Values estimated by a neural network for possibly hypothetical materials (not simulated directly)

## Ca3Pd2Sn7 (I4/mmm)
ML-r²SCAN results
cohesive energy (E_coh): 3.62 eV per atom

## SnVO₃ (Cmcm)
ML-HSE results
refractive index (RI): 2.25

## Pr2Co2GeO7 (P-421m)
ML-r²SCAN results
highest LO phonon frequency at Γ: 790 cm-1

## OZr₃Tl₄ (P4/mmm)
ML-r²SCAN results
remark: probably metallic, and in good metals electrons carry most of the heat
minimum lattice thermal conductivity: 0.479 W/(m K)